Surrogate-model predictions

{"formula": "zirconium nitride (100)/molybdenum digermanide (101) interface", "xc": "ML-predicted r2SCAN+rVV10", "ideal work of separation [J/m²]": 2.38}
{"formula": "strontium(001) on fluorite-type barium fluoride (111)", "xc": "ML-predicted r2SCAN+rVV10", "remark": "this method failed a lab check: a work of adhesion's change between two substrates", "ideal work of separation [J/m²]": 0.5}
{"formula": "cobalt disilicide (111)/tungsten carbide (10-10) interface", "xc": "ML-predicted r2SCAN+rVV10", "ideal work of separation [J/m²]": 3.43}
{"formula": "P4/mmm BaNb4O6(001) on Ima2 Sr2In2O5(100)", "xc": "ML-predicted r2SCAN+rVV10", "remark": "this method failed a lab check: work of separation", "ideal work of separation [J/m²]": 2.24}
{"formula": "dicobalt boride (101)/SiC2N4(110) interface", "xc": "ML-predicted r2SCAN+rVV10", "remark": "this method failed a lab check: work of separation", "ideal work of separation [J/m²]": 0.59}
{"formula": "palladium diantimonide (111)/ditellurium pentoxide (100) interface", "xc": "ML-predicted r2SCAN+rVV10", "remark": "this method failed a lab check: work of separation", "ideal work of separation [J/m²]": 1.78}
{"formula": "calcium molybdate (001)/tribarium silicate (001) interface", "xc": "ML-predicted r2SCAN+rVV10", "ideal work of separation [J/m²]": 0.78}
{"formula": "P63/mcm Y5Ge3(10-10) on C2/m Sr2Ru3O10(100)", "xc": "ML-predicted r2SCAN+rVV10", "ideal work of separation [J/m²]": 4.76}